Neither calculated nor measured, every value below is a machine-learned model's estimate of what the named method would find. Some random noise has been added.

Note that the ML-r2SCAN meta-GGA interface segregation energy (lowest-energy interface site minus semiconductor bulk site) for Mo at an interstitial site placed at the Ti2AlC-on-SiGe(001) interface (remark: an idealized interface) is -3.0 eV.
In the ML-r2SCAN meta-GGA description of one Mn atom in an interstitial position at the buried interface of Yb (fcc)-covered Si(111) (remark: an idealized interface), the energy of segregation (dopant at the optimal interface site minus dopant in the semiconductor) is -1.9 eV.
Based on ML-r2SCAN meta-GGA, the segregation energy for the ScCo/Si(110) heterointerface hosting In on the Si sublattice (remark: an idealized interface) is estimated at -1.3 eV.
We consider P at a site normally held by Si where Rh meets Si(001) (remark: an idealized interface), for which the ML-r2SCAN meta-GGA segregation energy (energy change on moving the dopant from inside the semiconductor to its most stable interface site) is about -1.05 eV.
Note that the ML-r2SCAN meta-GGA segregation energy (final minus initial energy as the dopant leaves the semiconductor interior for the best interface site) for the ScB2 (relaxed from COD 1510831)/SiGe(001) interface with interstitial Ta (remark: an idealized interface) is -2.2 eV.
The short answer is that the ML-r2SCAN meta-GGA interfacial segregation energy for interstitial Ni at the ScCo/Si(110) interface (remark: an idealized interface) is -1.2 eV.
For the Zr5Ge3/Si(001) interface with Te occupying one Si site (remark: an idealized interface), we find the ML-r2SCAN meta-GGA interfacial segregation energy to be -2.5 eV.
With ML-r2SCAN meta-GGA, the segregation energy (best interface site versus semiconductor bulk, negative values favour pile-up) for a-Ta0.6Si0.4O2.3 on Si(001) with the O interstitial at the interface (remark: an idealized interface; a learned potential made the glass) is about -1.01 eV.
